Machine-learning estimates for real and hypothetical materials (not calculations):

ML-r²SCAN predicts that Ti2CrMnIr2Al2 in P-4m2 has a formation enthalpy of -0.75 eV per atom.

ML-r2SCAN+rVV10 predicts that Zr$_{18}$Sc$_{12}$Pd$_{5}$C$_{6}$O$_{4}$ in #119 has a formation enthalpy of -1.09 eV per atom.

ML-GGA-PBEsol predicts that Sc3Ti2Sb3 in R3m has a formation enthalpy of -0.73 eV per atom.

ML-r²SCAN gives calcium silver phosphide (CaAgP) in #62 a formation enthalpy of -0.87 eV per atom.

ML-r2SCAN+rVV10 predicts that Sc$_{4}$GeSe$_{3}$ in #139 has a formation enthalpy of -1.69 eV per atom.

ML-r²SCAN predicts that Mg4Al2Te7 in Cc has a formation enthalpy of -0.84 eV per atom.

ML-r²SCAN predicts that Y$_{4}$Sc$_{36}$Cd$_{2}$Cu$_{18}$Bi$_{3}$ in #204 has a formation enthalpy of -0.27 eV per atom.

ML-r2SCAN+rVV10 predicts that intermetallic BaFe$_{2}$Ru$_{4}$ in #62 has a formation enthalpy of 0.20 eV per atom.

ML-r²SCAN predicts that Rh3Zn5 in I4/mmm has a formation enthalpy of -0.42 eV per atom.

ML-r²SCAN gives ordered Ba$_{0.5}$Ca$_{0.5}$ZrAu in #156 a formation enthalpy of -0.43 eV per atom.

ML-r²SCAN predicts that intermetallic Al$_{4}$Ga$_{8}$Co$_{6}$Rh$_{3}$ in #164 has a formation enthalpy of -0.45 eV per atom.

ML-r2SCAN+rVV10 predicts that Sr2HfS4 in P21/m has a formation enthalpy of -2.11 eV per atom.